ML estimates (not simulated directly):

When HfPtCuZn (#119) is calculated with ML-DFT-r2SCAN, the shear modulus G is 38.1 GPa.
When a film of CaSi on diamond(111) is calculated with ML-DFT-r2SCAN, the interface energy is 3.15 J/m2.